# Neural-network predictions for materials that may not exist

With ML-HSE, we obtain for sulfur-site nitrogen in ordered Mg$_{0.25}$Cd$_{0.75}$S (P$\bar{4}$3m) (remark: further charges may be stable) a transition level above valence band (+1/0) of 0.52 eV.

With ML-r2SCAN with HSE06 band edges, we obtain for magnesium on the vanadium site in Mg$_2$V$_2$O$_7$ (magnesium vanadium oxide) (P2$_1$/c) (remark: further charges may be stable) a transition level above valence band (+1/0) of 2.40 eV.

With ML-r2SCAN with HSE06 band edges, we obtain for an oxygen vacancy defect in Gd$_5$O$_2$NS$_4$ (C2/m) (remark: further charges may be stable) a transition level above valence band (+1/0) of 2.21 eV.

With ML-r2SCAN with HSE06 band edges, we obtain for molybdenum on the yttrium site in YMoN$_3$ (yttrium molybdenum nitride) (C2/c) (remark: further charges may be stable) a transition level above valence band (+1/0) of 2.10 eV.

Calculations on indium-site tin in InVO$_4$ (indium vanadium oxide) (P2/c) with ML-HSE (remark: further charges may be stable) yield a transition level above valence band (+1/0) of 2.46 eV.

Calculations on Ra on Rb's site in RbRa2IO6 (R-3) with ML-HSE (remark: further charges may be stable) yield a transition level above valence band (+1/0) of 3.78 eV.

Calculations on O on Se's site in Ag2BeSiTeSe3 (Cm) with ML-DD-RSH-CAM (remark: further charges may be stable) yield a transition level above valence band (+1/0) of 0.03 eV.

With ML-HSE, we obtain for calcium-site neodymium in CaIn$_2$O$_4$ (calcium indium oxide) (Fd$\bar{3}$m) (remark: further charges may be stable; 4f levels left out) a transition level above valence band (+1/0) of 3.57 eV.